At the ML-r2SCAN level, CaNiAs (I4₁md) shows a formation energy of -0.90 eV/atom.
At the ML-r2SCAN level, Ni₃Na (P-4m2) shows a shear modulus of 42.8 GPa.
At the ML-r²SCAN+rVV10 level, BaSr3S4 (P4/mmm) (remark: without LO-TO splitting) shows a highest zone-center phonon of 251 cm-1.
According to ML-r²SCAN with HSE06's shift, a-(Al₂O₃)₀.₅₀₄(GeO₂)₀.₄₉₆ (remark: a learned potential made the glass; this method failed a lab check) has a predicted Tauc gap of 4.65 eV.
At the ML model of the study of a defect (r²SCAN, against HSE06's band edges, with one trapped carrier's self-interaction removed) level, an interstitial H atom in Rb₂K₂BeP₂ (R-3m) (remark: further charges may be stable) shows a defect's formation energy in mid-gap, under the growth that favours it of 0.81 eV.
At the ML-r²SCAN with HSE06's shift level, amorphous Pt92Nb8 oxide (remark: a learned potential made the glass; this method failed a lab check) shows a predicted Tauc gap of 3.56 eV.
At the ML-r2SCAN level, the (21-31) surface of Sb2Se2S (R3m) shows an ionization potential of 5.28 eV.
According to ML-r2SCAN, Zn₅Te₄S (I-4) (temperature: 300) has a mean lattice thermal conductivity with one isotope of each element at 300 K by the Boltzmann equation in r2SCAN of 10.8 W/(m K).